Estimates, from a fitted model

Columns: ML-estimated bulk modulus [GPa]; ML-estimated highest optical mode frequency [cm⁻¹]; ML-estimated volume per atom [Å³]; ML-estimated thermal conductivity [W/mK]; ML-estimated enthalpy of formation [eV atom⁻¹]
Rb₂Te₀.₇₅Se₀.₂₅Br₆ = 15.5, 213, 34, 0.43, -1.1
Mg2CdH6 = 40.1, 1649, 10.2, 3.3, -0.08
TmK₂Zn₈P₇ = 57, 337, 20, 2.1, -0.58
CrLa₅O₈(OH)₂ = 110, 1555, 13.8, 1.8, -3.1
LaV₅ = 91, 292, 17.6, 5.9, 0.09
CoBTePtS₇ = 34.5, 695, 20, 3.2, -0.37